{"compound": "LaCuOSe (lanthanum copper oxyselenide)", "space_group": "P4/nmm, No. 129", "system": "germanium atom occupying an oxygen lattice site, at the defect's most favorable μ limit", "method": "ML-r2SCAN with HSE06 band edges", "remark": "further charges may be stable", "energy of defect formation with the Fermi level at the gap centre [eV]": 4.55}
{"compound": "Sr2AgNpO6", "space_group": "R-3m, No. 166", "method": "ML-r2SCAN meta-GGA", "r2SCAN-calculated ε_inf": 5.41}